# Neural-network predictions

CaMgGaAu [No. 44] / ML-r2SCAN meta-GGA / plasma energy ħω_p 4.75 eV
InxAl1−xAs (x = 0.125)/GaAs heterojunction, coherently strained to (001)-oriented Si0.59Ge0.41 / ML-HSE06+SOC (remark: this method failed a lab check) / conduction band lineup (GaAs measured from In0.125Al0.875As) 0.06 eV
NaLiGaIO5(110) surface [No. 25], from the bulk band edges / ML-r2SCAN meta-GGA / E_vac − E_VBM 6.18 eV
ThO2(111)/cubic ZnS(110) / ML-r2SCAN+rVV10 (remark: this method failed a lab check) / ideal work of separation 0.94 J m-2
MgZnCdTeSeS [No. 82] / ML-GW (G0W0 from r2SCAN) / estimated electronic band gap 2.86 eV
Sn4SeS3 [No. 6], at 300 K / ML-r2SCAN+rVV10 / phonon thermal conductivity of the isotopically pure crystal 1.81 W/m·K
Y32As16P15N [No. 82] / ML-DD-RSH-CAM with spin-orbit coupling / estimated electronic band gap 0.41 eV
amorphous As63Se37 / ML-r2SCAN+D3 (remark: a learned potential made the glass) / ΔE_f 0.04 eV/atom
PuZr3O8 [P1], neutral Zr vacancy, Zr-rich / ML-r2SCAN meta-GGA / energy of formation 14.22 eV
a-Al0.39Ca0.31Si0.3O1.49 / ML-r2SCAN+rVV10 (remark: a learned potential made the glass) / density (d) 2.81 g/cm^3
4H-SiC with an a-Ti2Lu2O7 overlayer / ML-r2SCAN with hybrid band edges (remark: a learned potential made the glass; this method failed a lab check) / ΔE_c (Ti2Lu2O7 minus 4H-SiC) -0.15 eV
AgCd2ScSe2S2 [Cm], neutral Se vacancy, Se-rich / ML-r2SCAN+rVV10 / energy of formation 2.09 eV